Learned estimates of DFT results for materials that may not exist (not simulated directly)

[ML-r2SCAN] InGa2Pt in Cmcm, No. 63: plasma frequency = 5.46 eV